Estimated by a model fitted to DFT

Compound, System, Method, Remark, Ε(-1/-3) referenced to the valence band edge [eV]
monoclinic HfO2, lanthanum replacing a hafnium atom beside substitutional barium on the hafnium sublattice, surrogate HSE06, shallow levels aren't counted, 1.86